A fitted model's guesses (not simulated directly):

Task: estimate the ML-DFT-r2SCAN result for TiAl₂Ga₂ (Pmmn).
Answer: lowest plasmon excitation energy 15.8 eV

Q: What does ML-DFT-r2SCAN give for YTiMo₂ (P4/mmm)?
A: The lowest plasmon excitation energy is 11.0 eV.

Task: estimate the ML-DFT-r2SCAN result for Fe8NiRh3 (P4/mmm).
Answer: lowest plasmon excitation energy 9.5 eV

Task: estimate the ML-DFT-r2SCAN result for BaPd₃Sb₂ (C2/m).
Answer: lowest plasmon excitation energy 11.6 eV

Task: estimate the ML-DFT-r2SCAN result for Ag4Zn3 (I4/mmm).
Answer: lowest plasmon excitation energy 8.3 eV

Task: estimate the ML-DFT-r2SCAN result for Zr₂Pd₄Zn₃Sn (P4̄m2).
Answer: lowest plasmon excitation energy 12.8 eV

Task: estimate the ML-DFT-r2SCAN result for Ca₂MgAl₂ (Cmmm).
Answer: lowest plasmon excitation energy 11.6 eV

Q: What does ML-DFT-r2SCAN give for MgTi₂V₂N₅ (C2/m)?
A: The lowest plasmon excitation energy is 12.5 eV.

Task: estimate the ML-r²SCAN+rVV10 result for RhPt₃Bi₈ (P2/m).
Answer: lowest plasmon excitation energy 15.3 eV

Q: What does ML-DFT-r2SCAN give for Y₂W₂Ge₂C (I4/mmm)?
A: The lowest plasmon excitation energy is 17.6 eV.

Q: What does ML-DFT-r2SCAN give for LaMg₂ (Imma)?
A: The lowest plasmon excitation energy is 10.7 eV.

Q: What does ML-DFT-r2SCAN give for Nb4MoWC2N4 (P1)?
A: The lowest plasmon excitation energy is 18.4 eV.